Estimates for ideal, clean interfaces

We ran ML-r2SCAN+rVV10 on cubic strontium fluoride (110) covered by tetragonal tin dioxide (100) and found that its work of interfacial separation is 0.94 J/m².

When orthorhombic titanium monosilicide (001) covered by δ-NbN(100) is calculated with ML-r2SCAN+rVV10, the work of interfacial separation is 2.36 J/m².

We ran ML-r2SCAN+rVV10 on I4/mmm Tb2O2Te(103) on Pa-3 PtAs2(110) and found that its work of interfacial separation is 0.92 J/m².

We ran ML-r2SCAN+rVV10 on rhombohedral cesium dichloroiodide (01$\bar{1}$2) covered by hexagonal cadmium sulfide (10$\bar{1}$0) and found that its work of interfacial separation is 0.24 J/m².

When Li(110) on TiB(101) (FeB structure) is calculated with ML-r2SCAN+rVV10 (remark: this method has passed no lab check, and failed one on pairs that react), the work of separation (WoS) is 2.48 J/m².

We ran ML-r2SCAN+rVV10 on Fm-3m LaS(100) on R-3m NiCl2(0001) (remark: this method failed a lab check: work of separation) and found that its work of interfacial separation is 0.48 J/m².

When P-3m1 Ta2C(0001) on I41/amd Sn(110) is calculated with ML-r2SCAN+rVV10, the work of interfacial separation is 3.26 J/m².

When cubic calcium sulfide (100) covered by bcc sodium(110) is calculated with ML-r2SCAN+rVV10 (remark: this method failed a lab check: work of separation), the work of interfacial separation is 0.28 J/m².

When NiAl(110) on ZnF2(100) (rutile structure) is calculated with ML-r2SCAN+rVV10 (remark: this method has passed no lab check, and failed one on pairs that react), the work of separation (WoS) is 0.77 J/m².

We ran ML-r2SCAN+rVV10 on hexagonal ruthenium(10$\bar{1}$1) covered by cubic scandium trialuminide (111) and found that its work of interfacial separation is 4.75 J/m².

When hexagonal molybdenum ditelluride (0001) covered by cubic rubidium hexachlorostannate (111) is calculated with ML-r2SCAN+rVV10, the work of interfacial separation is 0.25 J/m².

We ran ML-r2SCAN+rVV10 on CsCl-type thorium monotelluride (110) covered by fcc silver(110) and found that its work of interfacial separation is 1.63 J/m².

We ran ML-r2SCAN+rVV10 on trigonal Hf$_{2}$N$_{2}$S(01$\bar{1}$1) covered by B20 PdGa(100) (remark: this method failed a lab check: work of separation) and found that its work of interfacial separation is 1.17 J/m².

When rhombohedral SrSn$_{2}$As$_{2}$(0001) covered by cubic cobalt monosilicide (111) is calculated with ML-r2SCAN+rVV10, the work of interfacial separation is 1.64 J/m².

We ran ML-r2SCAN+rVV10 on monoclinic Pt$_{6}$Si$_{5}$(001) covered by bcc sodium(100) and found that its work of interfacial separation is 1.79 J/m².

When tetragonal tin dioxide (101) covered by tetragonal zinc fluoride (110) is calculated with ML-r2SCAN+rVV10, the work of interfacial separation is 1.76 J/m².

When monoclinic HgCdO$_{2}$(100) covered by CrB-type tantalum monoboride (010) is calculated with ML-r2SCAN+rVV10 (remark: this method failed a lab check: work of separation), the work of interfacial separation is 3.76 J/m².

When cubic dysprosium dihydride (111) covered by hexagonal LaGa$_{2}$(0001) is calculated with ML-r2SCAN+rVV10, the work of interfacial separation is 1.79 J/m².

We ran ML-r2SCAN+rVV10 on tetragonal barium titanate (210) covered by orthorhombic barium zinc oxysulfide (010) and found that its work of interfacial separation is 0.82 J/m².

We ran ML-r2SCAN+rVV10 on orthorhombic FeAl$_{3}$Si$_{2}$(110) covered by rock-salt indium monotelluride (110) and found that its work of interfacial separation is 1.21 J/m².

We ran ML-r2SCAN+rVV10 on tetragonal lanthanum oxybromide (001) covered by tetragonal Sr$_{3}$Ti$_{2}$O$_{7}$(001) and found that its work of interfacial separation is 0.33 J/m².

When cubic HfW$_{2}$(100) covered by hexagonal LaCu$_{2}$(10$\bar{1}$1) is calculated with ML-r2SCAN+rVV10, the work of interfacial separation is 3.49 J/m².

When tetragonal tantalum dioxide (110) covered by trigonal platinum diselenide (0001) is calculated with ML-r2SCAN+rVV10, the work of interfacial separation is 0.45 J/m².

When bcc niobium(111) covered by tetragonal NbPd$_{3}$(112) is calculated with ML-r2SCAN+rVV10, the work of interfacial separation is 3.87 J/m².